According to ML-r2SCAN, GaLuCaC₂ [Pm-3m] has a density of states at the Fermi level of 0.32 per eV per atom.

At the ML-r2SCAN level, NaLaSi₇Tc₂Ni₂Ag [Fm-3m] shows a density of states at the Fermi level of 0.35 per eV per atom.

According to ML-PBEsol, SnIr₂LiSi₂ [P6₃/mmc] has a density of states at the Fermi level of 0.25 per eV per atom.

According to ML-r2SCAN, Ta₂LuSi₂ [I4/mmm] has a density of states at the Fermi level of 0.31 per eV per atom.